Rough figures, taken from calculations and perturbed at random.

The predicted W_sep for P21/m NbSe3(10-1) on P-3m1 Sm2O2S(0001) (remark: this method failed a lab check: work of separation), using approximate r2SCAN+rVV10, is 0.1 J/m².
The VBM of HfS2 relative to GeS that approximate r2SCAN+rVV10 with HSE06 band edges assigns to monolayer GeS stacked on monolayer HfS2 (remark: this method failed a lab check: barrier for holes) is -1.16 eV.
Note on the V_N–B_Si complex in beta-Si3N4 (remark: B_Si–v_N(-2) has rearranged away from the named sites): binding energy of the complex (B_Si^{1-} + V_N^{1-} -> (B_Si-V_N)^{2-}, isolated defects minus complex) with approximate HSE06 is -0.66 eV.
If approximate r²SCAN is used for Bi in place of Ge or Si at the interface of Ge on Si(110) (1.59×10¹⁴ per cm²), the resulting transfer energy from bulk Si to bulk Ge is -0.06 eV.
Approximate r2SCAN+rVV10 with HSE06 band edges puts the CBM of GeBi2Te4 relative to CdI2 for GeBi2Te4 on CdI2 at about -1.45 eV.
If approximate r²SCAN is used for the Zn_Al–C_O complex in α-Al2O3 (R-3c) (remark: C_O–Zn_Al(+3) has rearranged away from the named sites), the resulting (3+/2+) triple donor level above the valence band is about 1.9 eV.
The approximate r²SCAN number for the segregation energy normalised per defect of a Σ11(113) grain boundary in Ir with S for its roomy atom is -1.2 eV.
For reference, the approximate r2SCAN (Ansatz, on VASP's structure) electron injection barrier shift for B for Ge in plane 2 (site 2, with 4 Ge as neighbours) at a contact of amorphous Ti0.50Ge0.50 on Ge, sample 1 is about 0.22 eV.
We consider Mo with B in solid solution (600 K), for which the approximate r²SCAN most negative segregation energy is about -4.1 eV.
Here the max. E_TS over solute jumps for diffusion of O-site S via O vacancies in β-Ga2O3 (C2/m, q=+2) is given by approximate HSE06 as about 1.15 eV.
Density functional theory with approximate r2SCAN+rVV10 puts the W_sep for Pb(111) on WC-ended W2C(110) (ζ-Fe2N structure) at about 1.71 J/m².
The approximate r²SCAN result for the migration barrier in all three dimensions of interstitial Au diffusion in GaP (gallium phosphide) (q=+1) is about 0.8 eV.
The approximate r²SCAN number for the energy of the lowest-lying structure found with net charge -3 and pair distance 4.21 Å, referenced to the closest pair of the V_Mg–Na_Mg complex in MgO (magnesium oxide) is about 0.4 eV.
For the CBM of MgPSe3 relative to SnSe2 for monolayer MgPSe3 stacked on monolayer SnSe2, the approximate r2SCAN+rVV10 with HSE06 band edges value is about 1.57 eV.
Going by approximate r2SCAN+rVV10 with HSE06 band edges, the CBM of NbBO4 relative to GeTe for cubic GeTe(100) with a NbBO4(110) overlayer should be 0.12 eV.
The predicted segregation energy from bulk In0.5Al0.5As for N in place of As or P at the interface of In0.5Al0.5As on InP(001) (1.43×10¹⁴ per cm²), using approximate r²SCAN, is about 0.3 eV.
